# Estimates from a network trained on simulations for possibly hypothetical materials

ML GaSe/Ta<sub>2</sub>Se interface; ML-r2SCAN+rVV10; unrelaxed work of separation W<sub>sep</sub> 0.28 J m⁻²
ML PbI<sub>2</sub>/NbC (100) interface; ML-r2SCAN+rVV10; unrelaxed work of separation W<sub>sep</sub> 0.35 J m⁻²
ML PtTe<sub>2</sub>/Pb (100) interface; ML-r2SCAN+rVV10; unrelaxed work of separation W<sub>sep</sub> 0.49 J m⁻²
ML GaS/Ta (111) interface; ML-r2SCAN+rVV10; unrelaxed work of separation W<sub>sep</sub> 5.84 J m⁻²